The following values are all machine-learning estimates of the named functional's results, rather than calculations or measurements. Some random noise has been added.

With ML-predicted HSE06, the neutral-pair binding energy for a defect pair in SiGe with a single Hf interstitial next to a single Ni atom replacing Ge is 2.6 eV.
For the pair binding energy (neutral charge states, negative if unbound) for the nearest-neighbour configuration of Sc at a site normally held by Ga and a vacant O site in Ga2O3, the ML-predicted HSE06 value is about -0.7 eV.
If ML-predicted r2SCAN is used for the CuSe2 (relaxed from COD 4105298)/Ge(111) heterointerface hosting an interstitial Pd atom (remark: an idealized interface), the resulting segregation energy (negative when the best interface site is more stable than a site inside the semiconductor) is -1.34 eV.
For a system consisting of the Mo(110)/Pd-ended delafossite-type PdCoO2(0001) interface with 0.40 ML of S (remark: not checked against measurements), the ML-predicted r2SCAN relaxed work of adhesion is 2.23 J/m2.
Question: For substitutional Hf on the W site adjacent to an added Cl atom on top of the layer in monolayer WS2, what is the neutral-pair binding energy in ML-predicted HSE06? Answer: 1.5 eV.
This section concerns a single Zn adatom paired with a single vanadium atom replacing Mo at nearest-neighbour distance in monolayer MoSe2, whose defect binding energy (pair and separate parts all uncharged, positive means bound) in ML-predicted HSE06 is 1.9 eV.
With ML-predicted HSE06, the pair stabilization energy (energy saved by combining two neutral defects into a neutral complex) for the 1NN complex of B occupying one Zn site with Ag substituting for Zn in ZnO is 2.6 eV.
Next is a defect pair in monolayer WSe2 with Be at a site normally held by W next to an adsorbed C atom, where ML-predicted HSE06 puts the neutral complex binding energy at 2.6 eV.
With the ML-predicted r2SCAN functional, the interfacial work of separation (both surfaces relaxed, impurity retained by the one that binds it more strongly) for the In(101)-on-C40-type NbSi2(0001) interface carrying O at 6.3 atoms per nm² (remark: not checked against measurements) works out to about 0.64 J/m2.
The predicted defect-pair binding energy for the nearest-neighbour configuration of As on the S sublattice and In on the Mo sublattice in monolayer MoS2 (remark: all defects neutral), using ML-predicted HSE06, is 1.07 eV.
Next is an interface holding N at a dose of 2.0e14 cm^-2 between Ir(111) and ZrO2(111) (baddeleyite structure) (remark: not checked against measurements), where ML-predicted r2SCAN puts the relaxed separation work at 0.65 J/m².
The table lists the ML-predicted HSE06 pair binding energy (neutral charge states, negative if unbound) for a pair of adjacent defects in monolayer MoS2 comprising substitutional Co on the Mo site and the Ti adatom as 4.4 eV.
In ML-predicted HSE06, the overall cluster binding energy (all species neutral, positive when more stable than the fully separated parts) associated with a vacant site bordered by one Sb and three Sn in substitutional positions in Ge is about 3.1 eV.
Result for the Ni/Si(001) interface with interstitial Pd (remark: an idealized interface), ML-predicted r2SCAN level, best-site segregation energy: -2.2 eV.
If you need the defect-pair binding energy (all species neutral, positive for attraction) for the nearest-neighbour configuration of Hf substituting for Si and a single Au atom replacing Si in 4H-SiC, ML-predicted HSE06 gives 0.2 eV.
